Every entry in this file is a machine-learned estimate of what the listed functional would return, not a calculated or measured result. Some random noise has been added.

Note that the ML-estimated HSE06 E_bind for neutral pair from neutral constituents (isolated defects minus complex) for Au on Ge's site next to H on Si's site in zinc-blende SiGe (F-43m, an ordered alloy) is about 1.7 eV.
In this work, the E_bind (energy released on pairing) for neutral pair from neutral constituents for a complex of a copper substitutional and a zinc interstitial in diamond cubic Si at the ML-estimated HSE06 level is 2.2 eV.
For P incorporated on the Si sublattice adjacent to Pt incorporated on the Ge sublattice in zinc-blende SiGe (F-43m, no. 216, ordered arrangement of the alloy atoms), ML-estimated HSE06 gives the complex binding energy (positive = bound) for neutral defects as about 1.8 eV.
The short answer is that the ML-estimated HSE06 E<sub>bind</sub> (> 0 is attractive) for neutral pair from neutral constituents for interstitial Al next to interstitial Pt in diamond-cubic Ge (Fd-3m) is 1.35 eV.
Checked the ML-estimated HSE06 interstitial-to-cluster binding energy for the InV complex in diamond-cubic Ge (Fd-3m) after capturing interstitial Na (remark: all defects neutral) and got 1.8 eV.
The predicted pair binding energy (neutral pair from neutral constituents, positive means attraction) for a defect pair of substitutional Ta and the Au interstitial (Ta_Si–Au_i) in Si, using ML-estimated HSE06, is about 3.47 eV.
The predicted pairing energy (positive = bound) for neutral pair from neutral constituents for Ag on Ge's site next to interstitial Hf in zinc-blende SiGe (F-43m, an ordered alloy), using ML-estimated HSE06, is 2.06 eV.
Density functional theory with ML-estimated HSE06 puts the interstitial-to-cluster binding energy for one H atom in an interstitial position added to a vacant site bordered by one S in substitutional positions in diamond-cubic germanium (Fd-3m, No. 227) (remark: all defects neutral) at 2.04 eV.
With the ML-estimated HSE06 functional, the binding energy (neutral defects, energy cost of separating the pair) for Y on Si's site next to interstitial Cr in zinc-blende SiGe (F-43m, an ordered alloy) works out to about 1.51 eV.
The table lists the ML-estimated HSE06 interstitial trapping energy (energy before capture minus energy after, neutral charge states throughout) for the defect in diamond cubic Si (Fd3̄m, cubic) made by adding an interstitial F atom to the vacancy-dopant cluster Sb2V as about 2.7 eV.
For the Na-Nb pair (Na(i)–Nb(i)) in α-Ge, we find the ML-estimated HSE06 Eb (neutral defects, positive means attraction) to be 1.0 eV.
ML-estimated HSE06 puts the binding energy E_b for neutral pair from neutral constituents (positive means attraction) for a pair made of a vacancy and a substitutional Nb atom (Va(Si)–Nb(Si)) in Si-I at 3.0 eV.
Within ML-estimated HSE06, the Eb (neutral defects, energy cost of separating the pair) for the (La(Si)–Co(Ge)) defect complex in zinc-blende Si₀.₅Ge₀.₅ (F4̄3m, an ordered alloy) comes to 1.8 eV.
Turning to vanadium on Ge's site next to interstitial B in zinc-blende SiGe (F-43m, an ordered alloy), the ML-estimated HSE06 pair binding energy (neutral pair from neutral constituents, > 0 is attractive) amounts to about 2.2 eV.
